Surrogate-model predictions

## BaHfN2 (001) covered by ScPt3 (100)
estimated r²SCAN+rVV10 results
remark: this method failed a lab check: work of separation
work of interfacial separation: 2.1 J m⁻²

## Co(0001) on Na2O(111) (antifluorite structure)
estimated r²SCAN+rVV10 results
remark: this method failed a lab check: a work of adhesion's change between two substrates
work of separation (WoS): 0.63 J m⁻²

## ThGe (100) covered by ZrRu (110)
estimated r²SCAN+rVV10 results
work of interfacial separation: 2.9 J m⁻²

## film of Pd (001) on V-terminated A15-structured V3Si (001)
estimated r²SCAN+rVV10 results
remark: this method has passed no lab check, and failed one on pairs that react
work of separation (WoS): 5.01 J m⁻²

## ScRh3 (111) covered by Ta2N (11-2-1)
estimated r²SCAN+rVV10 results
work of interfacial separation: 4.37 J m⁻²

## P6/mmm ZrB2(0001) on P4/mmm FePt(001)
estimated r²SCAN+rVV10 results
work of interfacial separation: 5.65 J m⁻²

## monoclinic Al2O3 (100) covered by PtP2 (110)
estimated r²SCAN+rVV10 results
work of interfacial separation: 0.35 J m⁻²

## film of Ni (001) on Zr-terminated orthorhombic perovskite-structured SrZrO3 (010)
estimated r²SCAN+rVV10 results
remark: this method failed a lab check: a work of adhesion's change between two substrates
work of separation (WoS): 1.75 J m⁻²

## film of Sb (0001) on orthorhombic perovskite-structured CaTiO3 (001)
estimated r²SCAN+rVV10 results
remark: this method failed a lab check: a work of adhesion's change between two substrates
work of separation (WoS): 0.34 J m⁻²

## Pm-3m TbZn(100) on P6422 TaSi2(0001)
estimated r²SCAN+rVV10 results
work of interfacial separation: 3.45 J m⁻²

## film of Ta (110) on berlinite-structured GaPO4 (01−12)
estimated r²SCAN+rVV10 results
remark: this method failed a lab check: a work of adhesion's change between two substrates
work of separation (WoS): 2.31 J m⁻²

## V8N (100) covered by GdSb (100)
estimated r²SCAN+rVV10 results
work of interfacial separation: 2.89 J m⁻²